At the ML-r2SCAN+rVV10 level, amorphous P47Te53 (remark: a learned potential made the glass) shows a material density of 4.70 g/cm³.